Compound	Space group	Theory	States at Fermi level with spin-orbit coupling [per eV per atom]
NbRhPdAu	Cm, No. 8	ML-DFT-r2SCAN	0.485